EuUO4F in P21/c, #14
functional: ML-DFT-r2SCAN
elastic constant C44: 48.3 GPa

La2Ag2Rh3 in Pmm2, #25
functional: ML-DFT-r2SCAN
elastic constant C44: 28.3 GPa

CdCoMnF6 in P-31c, #163
functional: ML-r2SCAN+U
elastic constant C44: 35.1 GPa

TiIr6In in P4/mmm, #123
functional: ML-DFT-r2SCAN
elastic constant C44: 176.1 GPa

N2AuZn3 in Cmmm
functional: ML-DFT-r2SCAN
elastic constant C44: 33.9 GPa

CaMnAl11 in C2/m
functional: ML-DFT-r2SCAN
elastic constant C44: 48.0 GPa

La2Zn2Au2OF10 in I-4, #82
functional: ML-DFT-r2SCAN
elastic constant C44: 16.0 GPa

GdAg3Cd4O12 in Im-3, #204
functional: ML-r2SCAN+U
elastic constant C44: 43.7 GPa